Surrogate-model predictions

formula, symmetry, case, functional, complex binding energy (positive if bound) for Sr_Hf (q = -1) + Fe_i (q = +3) ⇌ (Sr_Hf-Fe_i) (q = +2) [eV]
HfSiO4, #141, pair made of a strontium substitutional on hafnium and an iron interstitial defect (Sr_Hf–Fe_i), ML-HSE06 hybrid DFT, 2.65